Machine-learning estimates, not calculations

Crystal, Functional, Remark, Work of separation (WoS) [J/m²]
F-43m GaN(100) on C2/c LuNbO4(110), estimated r2SCAN+rVV10, -, 1.95
orthorhombic Nb₅B₆(010)/rhombohedral Ti₈C₅(011̄5) interface, estimated r2SCAN+rVV10, -, 4.62
hexagonal AlN(101̄0)/trigonal CaSb₂O₆(112̄0) interface, estimated r2SCAN+rVV10, -, 3.06
monoclinic TiO(201̄)/cubic SrTe(100) interface, estimated r2SCAN+rVV10, this method failed a lab check: work of separation, 0.66
cubic Nb₃Ge(100)/orthorhombic Nb₂C(100) interface, estimated r2SCAN+rVV10, -, 5.19
F-43m TiNiSn(110) on Cc Cu2SiS3(010), estimated r2SCAN+rVV10, -, 1.99
hexagonal HfB₂(101̄1)/orthorhombic Mg₂SiO₄(100) interface, estimated r2SCAN+rVV10, this method failed a lab check: work of separation, 1.28
cubic Ir(110)/tetragonal MgF₂(110) interface, estimated r2SCAN+rVV10, this method failed a lab check: work of separation, 0.7
CsCl-type PrCd(110)/tetragonal CuInS₂(103) interface, estimated r2SCAN+rVV10, this method failed a lab check: work of separation, 2.15
cubic Nb₃Sn(110)/orthorhombic Bi₂SiO₅(100) interface, estimated r2SCAN+rVV10, this method failed a lab check: work of separation, 3.81
tetragonal Ir₃Si(001)/cubic Ar(100) interface, estimated r2SCAN+rVV10, this method failed a lab check: work of separation, 0.25
Fd-3m Ti2C(111) on C2/m CoGe(001), estimated r2SCAN+rVV10, -, 4.57
orthorhombic Sc₂Se₃(001)/cubic GaP(110) interface, estimated r2SCAN+rVV10, -, 1.16
tetragonal Ni₃P(110)/cubic KBr(100) interface, estimated r2SCAN+rVV10, this method failed a lab check: work of separation, 0.43
cubic LaMg(100)/cubic GaAs(100) interface, estimated r2SCAN+rVV10, this method failed a lab check: work of separation, 3.34
Pm-3m Ti3InN(111) on I4/mcm Nb5Si3(101), estimated r2SCAN+rVV10, -, 3.9